monoclinic Y2ReGePt2 (space group C2/m) by ML-DFT (r2SCAN) => bare plasma frequency ω_pl 2.8 eV
PrPd3Be2 (space group Pnma) by ML-DFT (r2SCAN) => shear modulus 43 GPa